Estimated by a model fitted to DFT

formula; space group; case; method; remark; result
3C-SiC; -; beryllium in place of one silicon atom next to bromine at a silicon site; ML-estimated HSE06; shallow levels aren't counted; E_C − ε(+1/0) 0.74 eV
cubic In2O3; -; Hf on In's site next to I on O's site; ML-predicted HSE06; shallow levels aren't counted; transition level below conduction band (+4/+2) 2.32 eV
alpha-Al2O3; -; O monovacancy adjacent to Te at a site normally held by O; estimated HSE06; shallow levels aren't counted; ε(+3/+2) measured down from the conduction band edge 6.95 eV
cubic GaAs; -; Be in place of one Ga atom next to Sr on the Ga site; surrogate HSE06; shallow levels aren't counted; depth of the -1/-2 level below the CBM 0.84 eV
alpha-quartz SiO2; P3221; nearest-neighbour pair of Fe on the Si sublattice and the C_Si substitutional defect; ML-estimated HSE06; shallow levels aren't counted; -1/-2 thermodynamic level below the CBM 0.14 eV
wurtzite BeO; -; substitutional Ti on the Be site in the first coordination shell of the N_i defect; ML-estimated HSE06; shallow levels aren't counted; charge transition level (+3/+2) below the conduction band minimum 9.03 eV
silicon; -; Te_Si-Fe_i pair; ML-HSE06; shallow levels aren't counted; charge transition level (+1/0) below the conduction band minimum 0.25 eV
β-Ga2O3; -; nearest-neighbour pair of a single Na interstitial and the N-on-O substitution; estimated HSE06; shallow levels aren't counted; +1/0 level below the conduction band minimum 2.26 eV
m-ZrO2; -; In_Zr-Si_Zr pair; ML-predicted HSE06; shallow levels aren't counted; E_C − ε(+2/+1) 4.91 eV
β-Si3N4; -; Ga_Si-V_Si complex; surrogate HSE06; shallow levels aren't counted; charge transition level (-1/-2) below the conduction band minimum 4.08 eV
sphalerite ZnSe; -; P-on-Zn substitution adjacent to the Mo_Zn substitutional defect; estimated HSE06; shallow levels aren't counted; distance of the 0/-1 level below the conduction band 0.67 eV
monoclinic HfO2; P21/c; Cu-on-Hf substitution with Ta occupying one Hf site as its nearest neighbour; estimated HSE06; shallow levels aren't counted; charge transition level (-2/-3) below the conduction band minimum 0.44 eV
cubic Sc2O3; -; K on the Sc sublattice and a vacancy left by a missing O atom side by side; ML-HSE06; shallow levels aren't counted; transition level below conduction band (-1/-2) 0.56 eV
rutile TiO2; P42/mnm; first-neighbour pair formed by a single Na atom replacing Ti and C on the O sublattice; ML-estimated HSE06; shallow levels aren't counted; energy of the -1/-2 transition below the conduction band bottom 0.51 eV
wurtzite GaN; -; nearest-neighbor pair of an O_i interstitial and a Sn_Ga substitution; ML-predicted HSE06; shallow levels aren't counted; depth of the +1/-1 level below the CBM 1.14 eV
zinc-blende InP; F-43m; nearest-neighbor pair of a zirconium atom occupying an indium site and selenium on the phosphorus site; ML-HSE06; shallow levels aren't counted; depth of the +2/0 level below the CBM 0.02 eV
HfSiO4; I41/amd; complex of boron on the silicon site and an iron interstitial; ML-estimated HSE06; shallow levels aren't counted; 0/-1 transition level relative to the CBM (downward) 2.27 eV
hexagonal GeO2; -; Be at an interstitial site and a single Y atom replacing Ge on neighbouring sites; ML-HSE06; shallow levels aren't counted; +2/+1 transition level relative to the CBM (downward) 4.93 eV
rhombohedral LaAlO3; -; P substituting for O next to the V_O defect; ML-estimated HSE06; shallow levels aren't counted; E_C − ε(+7/+5) 4.28 eV
hexagonal La2O3; -; first-neighbour pair formed by S substituting for O and the Cd-on-La substitution; surrogate HSE06; shallow levels aren't counted; +1/-1 level below the conduction band minimum 3.1 eV
diamond; -; one Si atom in place of a host C atom as a nearest neighbour of a single Se atom replacing C; surrogate HSE06; shallow levels aren't counted; CBM-referenced depth of ε(+2/+1) 2.76 eV
bixbyite Y2O3; -; nearest-neighbor pair of an extra, interstitial Ni atom and an extra, interstitial C atom; ML-estimated HSE06; shallow levels aren't counted; depth of the +4/+2 level below the CBM 3.65 eV
MgO; Fm-3m; complex of a potassium interstitial and an extra, interstitial potassium atom; ML-predicted HSE06; shallow levels aren't counted; ε(+2/0) measured down from the conduction band edge 0.06 eV
2H-AlN; -; complex of Te substituting for N and the N vacancy at nearest-neighbour separation; estimated HSE06; shallow levels aren't counted; CBM-referenced depth of ε(+2/+1) 2.23 eV